Machine-learning estimates for materials that may not exist (not calculations)

Ta7SnO (space group I-4m2) by ML-r²SCAN → formation enthalpy -0.44 eV per atom
rhombohedral Mn5H8RuCl4 (space group R32) by ML-HSE06 → estimated band-gap energy 3.18 eV
tetragonal MgFe2Ir2 intermetallic (space group P4/nmm) by ML-r²SCAN → estimated band-gap energy 0.00 eV
amorphous N oxynitride with 66% N by ML-r2SCAN+rVV10 (remark: a learned potential made the glass) → Young's modulus 36.7 GPa
BiSiO4 (space group P-1), (01-1) surface by ML-r²SCAN → ionization potential (IP) 6.72 eV
hexagonal Al24As8IrRu3 (space group P-62m) by ML-r²SCAN → formation enthalpy -0.40 eV per atom
Ba2Li2CoO2Se2 (space group I4/mmm), (105) surface, from the bulk band edges by ML-r²SCAN → ionization potential (IP) 3.86 eV
AgScSe2(0001) [P-3m1] on ZnGa2O4(100) [Fd-3m] by ML-r2SCAN+rVV10 (remark: this method failed a lab check) → separation work 1.22 J/m²